The following values are all machine-learning estimates of the named functional's results, rather than calculations or measurements. Some random noise has been added.

ML-predicted HSE06 pair dissociation energy (energy needed to split the neutral pair into isolated neutral defects) for interstitial Ru and substitutional La on the Ge site side by side in SiGe (F-43m): 2.0 eV.
ML-predicted r2SCAN+rVV10 | the Bi(0001)-on-molybdenum disilicide-type MoSi2(110) interface carrying Zr at 1.71 monolayer coverage (remark: this method has passed no lab check, and failed one on pairs that react) | relaxed adhesion energy (work per area to split the interface, minimized over which surface keeps the impurity) | 2.71 J/m²
Applied to a single Ta interstitial at the interface of Si(110) with an overlayer of Yb (remark: an idealized interface), ML-predicted r2SCAN gives the interfacial segregation energy as about -1.5 eV.
For a system consisting of Ag(001) on Mo2C(111) (ζ-Fe2N structure) with Ti impurities at 6.1e14 cm⁻² where the two meet (remark: not checked against measurements), the ML-predicted r2SCAN work of separation (relaxed separated slabs minus the joined interface, per unit area, with the impurity on its preferred side) is 2.46 J/m².
With exchange and correlation described by ML-predicted r2SCAN+rVV10, the work of separation (relaxed separated slabs minus the joined interface, per unit area, with the impurity on its preferred side) for WO3(001) (monoclinic tungsten trioxide structure) covered first with S at 10.2 atoms per nm² and then with Pt(001) (remark: this method failed a lab check: a work of adhesion's change between two substrates) is 0.46 J/m2.
ML-predicted r2SCAN predicts the film-substrate work of separation (including relaxation, with the impurity remaining on the surface where it is more stable) for Hf-ended SrHfO3(010) (orthorhombic perovskite structure) covered first with 8.3 atoms of O per square nanometre and then with Fe(110) (remark: not checked against measurements) to be 0.7 J/m2.
Result for one S atom in place of a host Ge atom placed at the TaNi2Ga-on-Ge(001) interface (remark: an idealized interface), ML-predicted r2SCAN level, segregation energy (dopant energy at the best interface site minus that inside the semiconductor): -1.7 eV.
